Calculated results with some random noise added

α-Al2O3, yttrium at an aluminum site next to an yttrium atom occupying an aluminum site; approximate HSE06; E_C − ε(+1/0) 7.19 eV
alpha-GaN, single Ga interstitial immediately neighbouring Fe on the Ga sublattice; approximate HSE06 (remark: Fe_Ga–Ga_i(+2) has rearranged away from the named sites; Fe_Ga–Ga_i(+1) has rearranged away from the named sites); energy of the +2/+1 transition below the conduction band bottom 1.97 eV
HfZrO4 (space group Pc), La_Hf-N_O pair, an ordered alloy; approximate HSE06; ε(+2/0) measured down from the conduction band edge 3.76 eV
monoclinic Ga2O3, vacancy on the Ga sublattice in the first coordination shell of Ge at a site normally held by Ga; approximate HSE06; ε(0/-2) measured down from the conduction band edge 2.46 eV
monoclinic ZrO2 (space group P21/c), Nb on the Zr sublattice as a nearest neighbour of Y at a site normally held by Zr; approximate HSE06; 0/-1 transition level relative to the CBM (downward) 1.58 eV
silicon, S on Si's site; approximate HSE06; distance of the +2/+1 level below the conduction band 0.36 eV
rock-salt MgO, F atom occupying an O site next to a H atom at an interstitial site; approximate HSE06; distance of the +2/0 level below the conduction band 2.57 eV